ML-r2SCAN+rVV10 predicts that non-crystalline zirconium niobium barium oxide (Zr0.56Nb0.27Ba0.17O1.965) (remark: a learned potential made the glass) has a Young modulus of 93 GPa.